Estimates from a network trained on simulations for known or invented materials:

With ML-r²SCAN, we obtain for crystalline Hf3MoN4 in contact with amorphous ZrO2, interfacial oxygen 7 nm⁻² (remark: a learned potential made the glass; this method failed a lab check) an effective metal work function of 4.5 eV.

With ML-r²SCAN+rVV10, we obtain for amorphous Al82Zr18 oxynitride with 50% N (remark: a learned potential made the glass) a mass per unit volume of 3.7 g/cm3.

With ML-HSE06, we obtain for SiAlYON glass (24.5 at.% Si, 6.9 at.% Al, 5.1 at.% Y, 56.5 at.% O and 7 at.% N) (remark: a learned potential made the glass) a predicted E_g including tail states of 5.0 eV.

With ML-r²SCAN+rVV10, we obtain for scandium(III) telluride (Sc2Te3) in Fddd, orthorhombic an isotopically pure average lattice thermal conductivity at 300 K (r2SCAN, BTE) of 3 W/m·K.

With ML-r²SCAN, we obtain for Zr3Mg in contact with amorphous HfO2 (remark: a learned potential made the glass) an unrelaxed work of separation of 2.7 J/m².

Calculations on calcium magnesium oxide (CaMgO2) in Pnma, orthorhombic with ML-HSE06 yield an optical dielectric constant of 3.2.

With ML-r²SCAN, we obtain for SrAg15HgGa8Al7Te32(1-10) surface in P1, triclinic a γ_surf of 0.3 J/m².

With ML-r²SCAN, we obtain for SrPd2(10-11) surface in P63/mmc, hexagonal a γ_surf of 1.0 J/m².

Calculations on Ti3Ni in contact with amorphous ZrO2 with ML-r²SCAN (remark: a learned potential made the glass; this method failed a lab check) yield an effective metal work function of 3.8 eV.

Calculations on LaY3As4 in I4/m with ML-r²SCAN yield a bulk modulus of 77 GPa.

Calculations on In2SnS in I-42d, tetragonal with ML-r²SCAN+rVV10 yield a hole effective mass of 0.6 m_e.

With ML-r²SCAN, we obtain for ScRu in R-3m, rhombohedral a G-modulus of 47 GPa.

With ML-r²SCAN, we obtain for La6WO12 in R-3, rhombohedral (remark: without LO-TO splitting) a highest Γ-point phonon frequency of 744 cm^-1.

Calculations on (NH4)2NaScF6 in Fm-3m with ML-r²SCAN yield a CBM effective mass of 9 m_e.

Calculations on RbSr2LaO4(001) surface in P4/mmm, tetragonal with ML-r²SCAN yield a γ_surf of 0.4 J/m².

Calculations on amorphous As35Si9Se56 with ML-r²SCAN+rVV10 (remark: a learned potential made the glass) yield an E-modulus of 14 GPa.

With ML-r²SCAN, we obtain for palladium in hexagonal close-packed cobalt at 750 K a free energy of solute segregation to grain boundaries of -0.3 eV.

Calculations on CsDySiS4 in P212121 with ML-G0W0 with spin-orbit coupling (remark: 4f levels left out) yield a predicted bandgap of 4.8 eV.

Calculations on interstitial S in MgTl2S4 in Fd-3m (in the growth that favours it most) with ML-r²SCAN with HSE06 band edges (remark: further charges may be stable) yield a formation energy (E_F = E_g/2) of 1.1 eV.

Calculations on Mg2TeSe in R-3m with ML-HSE06+D3 (remark: without LO-TO splitting) yield a highest Γ-point phonon frequency of 271 cm^-1.

Calculations on K2GdP2S7 in C2, monoclinic with ML-r²SCAN+rVV10 yield a formation enthalpy of -1.2 eV atom⁻¹.

With ML-r²SCAN, we obtain for C2Sn(101) surface in I41/amd, tetragonal a workfunction of 4.0 eV.

With ML-HSE06 + SOC, we obtain for an AlSb/Al0.0625In0.9375As heterostructure on In0.7Al0.3As(001) (remark: this method failed a lab check) a ΔE_c (In0.9375Al0.0625As relative to AlSb) of -1.1 eV.

Calculations on CaMg15SnSi7O32(010) surface in Cm, monoclinic (from the bulk band edges) with ML-HSE06 yield an IP of 7.3 eV.

Calculations on La2Al2AuC3 in C2/c, monoclinic with ML-PBEsol yield a G-modulus of 51 GPa.

With ML-r²SCAN+U, we obtain for Cu5CoSc6O13 in Amm2 a bulk modulus of 150 GPa.

With ML-r²SCAN with hybrid band edges, we obtain for the 4H-SiC–amorphous Ba0.8Ti0.2O1.2 interface (remark: a learned potential made the glass; this method failed a lab check) a ΔE_c (Ba0.8Ti0.2O1.2 relative to 4H-SiC) of -0.1 eV.

Calculations on C14H12Cl2Cu2N6 in C2/c with ML-r²SCAN+rVV10 yield a formation enthalpy of 0.0 eV atom⁻¹.

With ML-r²SCAN, we obtain for CrCo3Ir12 in P4/mmm, tetragonal a G-modulus of 195 GPa.

Calculations on the (01-11) surface of Li2Rh3Sn in P-3m1 with ML-r²SCAN+rVV10 yield a γ_surf of 1.9 J/m².

Calculations on R-3m RbDyS2(10-11) on Cmcm BaZnOS(010) with ML-r²SCAN+rVV10 with HSE06 band edges (remark: 4f levels left out) yield a ΔE_v (RbDyS2 relative to BaZnOS) of 0.4 eV.

Calculations on HfS2(0001) with a hexagonal CdS(10-10) overlayer with ML-r²SCAN+rVV10 (remark: this method failed a lab check) yield a work of separation of 0.3 J/m².